Task: estimate the ML-r2SCAN and r2SCAN+rVV10 result for KInBr₄ (P6₃, no. 173).
Answer: electronic permittivity 3.0

Task: estimate the ML-DD-RSH-CAM result for F on Bi's site in SrCdBiF (P4/nmm) (remark: further charges may be stable).
Answer: transition level above valence band (+1/0) 0.3 eV